Surrogate-model predictions

α-Al2O3 in R-3c, B at an Al site paired with an extra, interstitial Cu atom | ML-HSE06 | binding energy (positive if they attract) (between neutral defects) 2.5 eV
wurtzite GaN in P63mc, Ge_Ga-Sr_Ga complex | estimated HSE06 | binding energy of the complex formed via Ge_Ga(+1) + Sr_Ga(0) → Ge_Ga–Sr_Ga(+1) 0.28 eV
CuAu-I ordered InGaAs2 in P-4m2, Cd_Ga-Li_In pair, an ordered alloy | estimated HSE06 | binding energy (positive if they attract) (Cd_Ga(-1) + Li_In(0) → Cd_Ga–Li_In(-1)) 0.21 eV
monoclinic ZrO2, Ba in place of one Zr atom paired with a F atom at an interstitial site | surrogate HSE06 | neutral-state association energy 1.53 eV
4H-SiC, Be substituting for Si paired with a vanadium interstitial | ML-DFT-HSE06 | binding energy (positive if they attract) (Be_Si(-1) + vanadium_i(+3) → Be_Si–vanadium_i(+2)) 3.43 eV
α-quartz GeO2 in P3121, substitutional Ni on the Ge sublattice paired with a S_O substitution | estimated HSE06 | neutral-state association energy 2.15 eV
bulk 2H-WS2, lanthanum atom occupying a tungsten site next to a lithium interstitial | estimated HSE06 | complex binding energy with E_F at mid-gap 0.79 eV
α-quartz SiO2 in P3221, Ga on Si's site next to Sn on Si's site | surrogate HSE06 | binding energy (positive if they attract) (Ga_Si(-1) + Sn_Si(-1) → Ga_Si–Sn_Si(-2)) -1.11 eV
zinc-blende GaP, Al atom occupying a Ga site next to Mg in place of one Ga atom | ML-HSE06 | complex binding energy for total charge -1 0.01 eV
zinc-blende InP, B substituting for In paired with Na substituting for In | ML-estimated HSE06 | binding energy (positive if they attract) (B_In(0) + Na_In(-2) → B_In–Na_In(-2)) 0.2 eV
cuprite Cu2O, one Ga atom in place of a host Cu atom with an interstitial O atom as its nearest neighbour | ML-estimated HSE06 | complex binding energy for total charge 0 1.63 eV
wurtzite ZnO in P63mc, S_O-Mn_i complex | ML-HSE06 | charge-conserving binding energy for S_O(0) + Mn_i(+1) → S_O–Mn_i(+1) 0.11 eV